Estimates from a network trained on simulations for known or invented materials.

[an ML model of a dielectric-dependent hybrid + SOC] β-(Al0.625Ga0.375)2O3/β-Ga2O3, pseudomorphic on β-Ga2O3(001) (remark: this method failed a lab check): CBO (β-Ga2O3 relative to β-Al1.25Ga0.75O3) = -1.10 eV
[an ML model of a dielectric-dependent hybrid + SOC] BiScO3/AgTaO3, pseudomorphic on KTaO3(001) (remark: this method failed a lab check): CBO (AgTaO3 relative to BiScO3) = -0.46 eV
[an ML model of a dielectric-dependent hybrid + SOC] La0.5Y0.5GaO3/PbHfO3, pseudomorphic on GdScO3(001) (remark: this method failed a lab check): CBO (PbHfO3 relative to La0.5Y0.5GaO3) = -1.62 eV
[an ML model of a dielectric-dependent hybrid + SOC] β-(Al0.625Ga0.375)2O3/β-Ga2O3, pseudomorphic on β-Al0.5Ga1.5O3(010) (remark: this method failed a lab check): CBO (β-Ga2O3 relative to β-Al1.25Ga0.75O3) = -1.33 eV